These calculated values have been blurred a little, so none is exact.

Approximate HSE06 E_seg (relative to bulk Si0.75Ge0.25) for substitutional Ga on Ge or Si sites at the Si0.75Ge0.25/Si(110) interface (sheet concentration of 1.19×10¹⁴ atoms/cm²) (remark: the alloy is an ordered stand-in): -0.01 eV.
Within the approximate r2SCAN+rVV10 with HSE06 band edges approximation, the VBO (In4Sn3O12 relative to InSe) for the In4Sn3O12 (001)/rhombohedral InSe (0001) interface takes the value about -1.9 eV.
Applied to a vacancy of La next to interstitial H in hexagonal La2O3 (P-3m1), approximate HSE06 gives the metastable E_c − ε(−1/−2) as about 3.94 eV.
The approximate HSE06 migration barrier for 3D percolation for Au migration by the interstitial mechanism in CaF2 (Fm-3m, fluorite-type, charge +1) is about 1.3 eV.
